Learned estimates of DFT results for known or invented materials.

1. BaTeO₂(SO₄) (space group P1): ML-r2SCAN effective mass of a hole (m*h) 4.5 mₑ
2. NiTiWO6 (space group P-31c): ML-r2SCAN+U effective mass of a hole (m*h) 3.22 mₑ
3. MgSiO₃ (space group Pna2₁): ML-r2SCAN+U effective mass of a hole (m*h) 9.2 mₑ
4. CoGaF6 (space group P-1): ML-r2SCAN+U effective mass of a hole (m*h) 10.5 mₑ